AuCu₃/O-terminated diamond(111) / ML-r²SCAN with HSE06 band edges (remark: this method failed a lab check) / electron barrier height: 3.98 eV
Ca(111)/La₂SiO₅(−101) interface / ML-r²SCAN+rVV10 (remark: this method failed a lab check) / interfacial cleavage energy: 0.99 J/m²
Ru2Sn3 in I-42m, Ru and Sn on each other's sites, charge: 0 / ML-DFT-r2SCAN / antisite pair formation energy (nearby sites): 3.09 eV
La₂ScPaO₇ in Imma, No. 74 / ML-DFT-r2SCAN (remark: without LO-TO splitting) / maximum zone-center phonon frequency (no LO-TO splitting): 709 cm^-1
perovskite SrBiO₃(10-1)/paraelectric BaAl₂O₄(0001) / ML-r²SCAN+rVV10 (remark: this method failed a lab check) / work of separation (WoS): 2.03 J/m²
SnSe(100) [Pnma]/kesterite Cu₂ZnGeTe₄(001) heterostructure / ML-r²SCAN+rVV10 with HSE06 band edges / VBO (SnSe − Cu₂ZnGeTe₄): -0.24 eV
SbScO₃ (10-10) in R3c, No. 161, from the bulk band edges / ML-DFT-HSE06 / ionization potential (IP): 6.34 eV
SrSnₓGe₁₋ₓO₃ (x = 0.75)/LaScO₃ heterostructure on a (001) PbZr₀.₂₅Hf₀.₇₅O₃ substrate / an ML model of a dielectric-dependent hybrid+SOC (remark: this method failed a lab check) / VBO (SrSn₀.₇₅Ge₀.₂₅O₃ − LaScO₃): -0.36 eV